# Machine-learning estimates for real and hypothetical materials (not calculations)

Q: What does ML-r²SCAN give for amorphous Al43B39Si18 oxynitride with 11% N (remark: a learned potential made the glass)?
A: The ε(0) is 5.81.

Task: estimate the ML-r²SCAN result for amorphous Ga73Si27 oxynitride with 11% N (remark: a learned potential made the glass).
Answer: ε(0) 9.4

Task: estimate the ML-r²SCAN result for a-NbSnS (atomic ratio Nb:Sn:S = 31:11:58) (remark: a learned potential made the glass).
Answer: ε(0) 21.6

Task: estimate the ML-r²SCAN result for a-SeS (atomic ratio Se:S = 13:87) (remark: a learned potential made the glass).
Answer: ε(0) 4.90